glassy Se₂₈Te₂₆Sb₂₄Sn₂₂ | ML-r2SCAN meta-GGA (remark: a learned potential made the glass) | static dielectric constant: 41.8